Estimates, from a fitted model

# ML-estimated room-temperature thermal conductivity [W/m·K]; ML-estimated formation enthalpy [eV/atom]
Mn1 Ni3 S4 8 -0.60
Ga1 In3 60 -0.04
As1 Mn1 Se3 3.4 -0.42
Mn1 Se6 Ta3 2.9 -0.92
Zr0.67Nd0.33O1.926 2.9 -3.82
YAs2ISe4 0.79 -0.73
Zr0.8Ti0.2CoSb 12 -0.76
Ca1 S3 2.3 -1.25
Al3SbP2 18 -0.59
SiGeS4 3.6 -0.65
Ba0.74Be0.26Se 1.3 -1.94
Mn1 Pr1 Sb2 8.0 -0.79
Bi1 Rb1 Te2 0.68 -0.61
Gd2 O9 Se1 Sn2 2.5 -2.45
LaSe3 6.0 -1.48
Sc0.21Yb1.79Si2O7 4.2 -3.49